ML-r2SCAN+rVV10 with HSE06 band edges gives the B2 TmTl(110)/t-HfO2(100) interface, lattice match 4 (remark: this method failed a lab check; 4f levels left out) an electron barrier height of 1.19 eV. ML-HSE06 predicts that AcPa3O8 [R-3m] has a predicted energy gap of 0.00 eV. ML-r²SCAN predicts that Y4GePbC2O14 [P-1] has a predicted energy gap of 2.94 eV. ML-r2SCAN+rVV10 predicts that non-crystalline Zn0.84Sn0.16O1.16 (remark: a learned potential made the glass) has a density of 5.85 g/cm^3.